Estimated by a model fitted to DFT

| Crystal | Space group | Case | Theory | Pairing energy for (C_O-Cd_Zr)⁻⁴ from C_O⁻² + Cd_Zr⁻² (positive means attraction) [eV] |
|---|---|---|---|---|
| monoclinic ZrO2 | P21/c | C on O's site next to Cd on Zr's site | ML-HSE06 | -0.82 |